Compound; Space group; Theory; Strongest infrared line's intensity [km/mol]
BaAl2Te2S2; Cccm; ML-r²SCAN+rVV10 and r²SCAN; 839
Na4Ga3Se3O12I; P-43n; ML-r²SCAN; 3923